Estimated by a model fitted to DFT

Calculations on Ti₅Se₄(100) [I4/m] deposited on Ca₂Sn(100) [Pnma] with ML-predicted r2SCAN+rVV10 (remark: this method failed a lab check: work of separation) yield a work of separation of 1.1 J/m².
Calculations on Cu₃Au(111) [Pm-3m] deposited on NbPd₃(001) [I4/mmm] with ML-predicted r2SCAN+rVV10 yield a work of separation of 3.7 J/m².
Calculations on a Re(0001) coating on Si₂N₂O(010) with ML-predicted r2SCAN+rVV10 (remark: this method failed its lab check) yield a work of separation of 2.6 J/m².
With ML-predicted r2SCAN+rVV10, we obtain for a Ce(001) coating on YB₂(10−11) (remark: this method has passed no lab check, and failed one on pairs that react) a work of separation of 2.5 J/m².
Calculations on ThNi₂(10-10) [P6/mmm] deposited on BaMoO₃(110) [Pm-3m] with ML-predicted r2SCAN+rVV10 yield a work of separation of 2.3 J/m².
With ML-predicted r2SCAN+rVV10, we obtain for TaSi₂(10-10) [P6₄22] deposited on ZrOS(110) [P2₁3] (remark: this method failed a lab check: work of separation) a work of separation of 1.7 J/m².
Calculations on ThIr₅(0001) [P6/mmm] deposited on Cu₃Au(111) [Pm-3m] with ML-predicted r2SCAN+rVV10 yield a work of separation of 4.2 J/m².
Calculations on Ti₂GaN(0001) [P6₃/mmc] deposited on Mg₄Ta₂O₉(0001) [P-3c1] with ML-predicted r2SCAN+rVV10 (remark: this method failed a lab check: work of separation) yield a work of separation of 2.5 J/m².
Calculations on NbN(10-11) [P-6m2] deposited on LiGa(111) [Fd-3m] with ML-predicted r2SCAN+rVV10 yield a work of separation of 2.5 J/m².
Calculations on WC(10-11) [P-6m2] deposited on Cu₃Sn(021) [Pmmn] with ML-predicted r2SCAN+rVV10 yield a work of separation of 3 J/m².
With ML-predicted r2SCAN+rVV10, we obtain for Sr₂Nb₂O₇(010) [Cmc2₁] deposited on BaO(100) [Fm-3m] a work of separation of 0.8 J/m².
With ML-predicted r2SCAN+rVV10, we obtain for ScAl₃(110) [Pm-3m] deposited on Be(10-11) [P6₃/mmc] a work of separation of 2.6 J/m².
With ML-predicted r2SCAN+rVV10, we obtain for Zr₅Si₃(0001) [P6₃/mcm] deposited on Ba₂ZnN₂(101) [I4/mmm] (remark: this method failed a lab check: work of separation) a work of separation of 2.2 J/m².
With ML-predicted r2SCAN+rVV10, we obtain for SrCN₂(11-20) [R-3m] deposited on BaO₂(001) [I4/mmm] a work of separation of 0.6 J/m².
Calculations on K₂PtCl₆(100) [Fm-3m] deposited on AuBr(001) [P4₂/ncm] with ML-predicted r2SCAN+rVV10 yield a work of separation of 0.1 J/m².
With ML-predicted r2SCAN+rVV10, we obtain for a Ni(001) coating on Si-terminated CoSi(111) (remark: this method has passed no lab check, and failed one on pairs that react) a work of separation of 4.3 J/m².
Calculations on Ni(100) [Fm-3m] deposited on Ta₂B(211) [I4/mcm] with ML-predicted r2SCAN+rVV10 yield a work of separation of 5 J/m².
Calculations on P6/mmm AlB2(10-12) on P21/m MoTe2(001) with ML-predicted r2SCAN+rVV10 yield a work of separation of 0.7 J/m².
With ML-predicted r2SCAN+rVV10, we obtain for NbGa₃(112) [I4/mmm] deposited on LaRh₂(110) [Fd-3m] a work of separation of 3.1 J/m².
Calculations on Pd(111) [Fm-3m] deposited on TeO₃(0001) [R-3c] with ML-predicted r2SCAN+rVV10 (remark: this method failed a lab check: work of separation) yield a work of separation of 2.6 J/m².
Calculations on TbZn(110) [Pm-3m] deposited on PdSi(111) [Pnma] with ML-predicted r2SCAN+rVV10 yield a work of separation of 2.8 J/m².
Calculations on Mo(100) [Im-3m] deposited on ZrH₂(101) [I4/mmm] with ML-predicted r2SCAN+rVV10 yield a work of separation of 3.4 J/m².
Calculations on P42/mnm MgF2(110) on Pnnm PtO2(100) with ML-predicted r2SCAN+rVV10 yield a work of separation of 0.7 J/m².
Calculations on VNi₃(112) [I4/mmm] deposited on BN(0001) [P6₃/mmc] with ML-predicted r2SCAN+rVV10 (remark: this method failed a lab check: work of separation) yield a work of separation of 1.1 J/m².